Machine-learning estimates, not calculations

We ran ML-estimated r²SCAN+rVV10 on a tetragonal MoO2(101)/bct In(101) junction and found that its W_sep is 1.1 J m⁻².
We ran ML-estimated r²SCAN+rVV10 on I4/mcm CuAl2(211) on P6/mmm LaGa2(10-12) and found that its W_sep is 2.3 J m⁻².
We ran ML-estimated r²SCAN+rVV10 on a TiSi2(001) (Fddd)/cubic Fe(110) junction and found that its W_sep is 4.9 J m⁻².
We ran ML-estimated r²SCAN+rVV10 on a cubic HfN(100)/cubic CaTe(100) junction (remark: this method failed a lab check: work of separation) and found that its W_sep is 0.7 J m⁻².